Machine-learned estimates follow: all values approximate what the named method would give, and none is a calculation or measurement. Some random noise has been added.

In the surrogate r2SCAN meta-GGA description of the Cr interstitial at an interface site in the Ga$_{0.7}$La$_{0.3}$O$_{1.5}$/silicon (001) stack (remark: an idealized interface; a learned potential made the glass), the segregation energy (final minus initial energy as the dopant leaves the semiconductor interior for the best interface site) is -0.15 eV.
The dopant segregation energy that surrogate r2SCAN meta-GGA assigns to the Ta interstitial sitting between the Ta$_{0.7}$La$_{0.3}$O$_{2.2}$ film and the silicon (001) surface (remark: an idealized interface; a learned potential made the glass) is -0.2 eV.
Applied to substitutional Mg placed at the titanium-on-silicon (110) interface (remark: an idealized interface), surrogate r2SCAN meta-GGA gives the bulk-to-interface segregation energy as about -3.2 eV.
Surrogate r2SCAN meta-GGA | an interface between diplatinum silicide (ThH2 type) and silicon (110) containing Ge substituting for Si (remark: an idealized interface) | segregation energy per dopant atom | 0.38 eV
The surrogate r2SCAN meta-GGA bulk-to-interface transfer energy (dopant energy at the best interface site minus that in the semiconductor) for a single Ta interstitial at the plane of contact between NiZn and silicon (001) (remark: an idealized interface) is about -2.0 eV.
What does surrogate r2SCAN meta-GGA give for the best-site segregation energy (interface minus semiconductor interior) of Mg on a host lattice site at an interface site in the iridium oxide/silicon (001) stack (remark: an idealized interface)? -2.6 eV.
Density functional theory with surrogate r2SCAN meta-GGA puts the dopant segregation energy (positive if the dopant prefers the semiconductor interior to every interface site) for a single Sn atom replacing Si at the silicon (001) face beneath a layer of ZrVSi (remark: an idealized interface) at 0.3 eV.
System: an extra Cu atom between lattice sites at the silicon (001) face beneath a layer of rhodium germanide (remark: an idealized interface); functional: surrogate r2SCAN meta-GGA; minimum segregation energy (interface minus semiconductor interior, at the most favourable site): -1.39 eV.
Our surrogate r2SCAN meta-GGA estimate of the interface segregation energy (lowest-energy interface site minus semiconductor bulk site) for one N atom in an interstitial position located at the silicon (001)/In$_{0.8}$Nb$_{0.2}$O$_{1.7}$ boundary (remark: an idealized interface; a learned potential made the glass) is -2.1 eV.
For a single Cr interstitial located at the silicon (001)/Pt$_{2}$Sn$_{3}$ boundary (remark: an idealized interface), surrogate r2SCAN meta-GGA gives the dopant segregation energy (best interface site relative to the semiconductor interior, negative if the interface is preferred) as -0.7 eV.
Here the segregation energy (best interface site versus semiconductor bulk, negative values favour pile-up) for the vanadium nitride/silicon (110) interface with the Cl interstitial (remark: an idealized interface) is given by surrogate r2SCAN meta-GGA as -3.9 eV.
If surrogate r2SCAN meta-GGA is used for the Hf$_{5}$Ge$_{3}$/silicon (110) interface with As on the Si sublattice (remark: an idealized interface), the resulting dopant segregation energy is about -0.77 eV.
